Estimated by a model fitted to DFT

Cr3C2(001)/NbRu(110) interface by ML-estimated r²SCAN+rVV10 → work of separation 5.3 J/m²
Zr2Se(100)/HfRu(100) interface by ML-estimated r²SCAN+rVV10 → work of separation 3.3 J/m²